Estimates for ideal, clean interfaces

Calculations on Pnma Sr3SiO(100) on F-43m ZnSe(110) with ML-r²SCAN+rVV10 yield an ideal work of separation (W_sep) of 1.3 J/m².
Calculations on PtSi (100) [Pnma] on InAs (100) [F4̄3m] with ML-r²SCAN+rVV10 (remark: this method failed a lab check: work of separation) yield an ideal work of separation (W_sep) of 1.7 J/m².
With ML-r²SCAN+rVV10, we obtain for Ca₃BiN (110) [Pm3̄m] on Ca₄Sb₂O (001) [I4/mmm] an ideal work of separation (W_sep) of 0.6 J/m².
With ML-r²SCAN+rVV10, we obtain for Cmc21 MoP2(010) on Fm-3m InTe(100) an ideal work of separation (W_sep) of 0.7 J/m².
Calculations on P42/nmc Nb4O5(101) on I4/mcm Zr2Ni(101) with ML-r²SCAN+rVV10 yield an ideal work of separation (W_sep) of 3.8 J/m².
With ML-r²SCAN+rVV10, we obtain for Fm-3m Li3Sb(111) on R-3c InBO3(10-14) an ideal work of separation (W_sep) of 1.3 J/m².
Calculations on Au (001)/Al-terminated LiAlO₂ (101) with ML-r²SCAN+rVV10 (remark: this method failed a lab check: a work of adhesion's change between two substrates) yield a separation work of 0.9 J/m².
Calculations on ZrSi₂ (010) [Cmcm] on YNi₂ (100) [Fd3̄m] with ML-r²SCAN+rVV10 yield an ideal work of separation (W_sep) of 4.3 J/m².